Values estimated by a neural network for real and hypothetical materials (not simulated directly).

We ran ML-HSE06+SOC on the InAsP (P content 50%)/InGaAs (In content 25%) heterojunction (substrate: InP(001)) (remark: this method failed a lab check) and found that its valence-band edge of InAs0.5P0.5 above that of In0.25Ga0.75As is -0.22 eV.

We ran ML-HSE06+SOC on the In0.5625Al0.4375As0.6875Sb0.3125/In0.5Al0.0625Ga0.4375As heterojunction (substrate: GaAs(001)) (remark: this method failed a lab check) and found that its valence-band edge of In0.5625Al0.4375As0.6875Sb0.3125 above that of In0.5Al0.0625Ga0.4375As is 0.34 eV.

When the InGaP (In content 50%)/AlGaAs (Al content 18.75%) heterojunction (substrate: GaAs(001)) is calculated with ML-HSE06+SOC (remark: this method failed a lab check), the valence-band edge of In0.5Ga0.5P above that of Al0.1875Ga0.8125As is -0.36 eV.

We ran ML-HSE06+SOC on the SiSn (Sn content 3.125%)/SiGe (Ge content 34.375%) heterojunction (substrate: Ge(001)) (remark: this method failed a lab check) and found that its valence-band edge of Si0.96875Sn0.03125 above that of Si0.65625Ge0.34375 is -0.13 eV.

When the GaSb/Cd0.6875Mg0.3125Se0.875Te0.125 heterojunction (substrate: GaSb(110)) is calculated with ML-HSE06+SOC (remark: this method failed a lab check), the valence-band edge of GaSb above that of Cd0.6875Mg0.3125Se0.875Te0.125 is 1.58 eV.

We ran ML-HSE06+SOC on GaAs0.8125P0.1875/Cd0.5625Mg0.4375S on In0.045Ga0.955As(110) (remark: this method failed a lab check) and found that its valence-band edge of GaAs0.8125P0.1875 above that of Cd0.5625Mg0.4375S is 1.81 eV.

We ran ML-HSE06+SOC on the GaAs/Al0.375Ga0.625As0.75P0.25 heterojunction (substrate: GaAs(110)) (remark: this method failed a lab check) and found that its valence-band edge of GaAs above that of Al0.375Ga0.625As0.75P0.25 is 0.30 eV.

When the AlAs/GaAsSb (Sb content 18.75%) heterojunction (substrate: InP(001)) is calculated with ML-HSE06+SOC (remark: this method failed a lab check), the valence-band edge of AlAs above that of GaAs0.8125Sb0.1875 is -0.71 eV.

When the AlGaP (Al content 18.75%)/InGaP (In content 18.75%) heterojunction (substrate: In0.3125Ga0.6875As(110)) is calculated with ML-HSE06+SOC (remark: this method failed a lab check), the valence-band edge of Al0.1875Ga0.8125P above that of In0.1875Ga0.8125P is -0.05 eV.

When the SiSn (Sn content 3.125%)/SiGe (Ge content 43.75%) heterojunction (substrate: Si0.75Ge0.25(001)) is calculated with ML-HSE06+SOC (remark: this method failed a lab check), the valence-band edge of Si0.96875Sn0.03125 above that of Si0.5625Ge0.4375 is -0.28 eV.

When the InAs/In0.125Al0.875As0.125Sb0.875 heterojunction (substrate: InP(001)) is calculated with ML-HSE06+SOC (remark: this method failed a lab check), the valence-band edge of InAs above that of In0.125Al0.875As0.125Sb0.875 is -0.32 eV.

We ran ML-HSE06+SOC on the In0.125Ga0.875As0.5625Sb0.4375/Al0.875Ga0.125As0.375Sb0.625 heterojunction (substrate: InP(001)) (remark: this method failed a lab check) and found that its valence-band edge of In0.125Ga0.875As0.5625Sb0.4375 above that of Al0.875Ga0.125As0.375Sb0.625 is 0.24 eV.